# Machine-learning estimates (not first-principles results)

When Zr2Pd on β-Ga2O3(100) is calculated with ML-r²SCAN with HSE06 band edges (remark: this method failed a lab check), the electron barrier is 0.09 eV. When a film of Tb (0001) [P63/mmc] on BeS (110) [F-43m] is calculated with ML-r²SCAN+rVV10 with HSE06 band edges (remark: this method failed a lab check; 4f levels left out), the electron barrier is 1.09 eV. We ran ML-r²SCAN with hybrid band edges on an AlGaAs2 channel with an Al2Ti2O7 dielectric (remark: a learned potential made the glass; this method failed a lab check) and found that its electron barrier is 0.29 eV. When CdSe/CdSe0.8125Te0.1875 on GaSb(110) is calculated with ML-HSE06 + SOC (remark: this method failed a lab check), the electron barrier from the first layer into the second is 0.11 eV.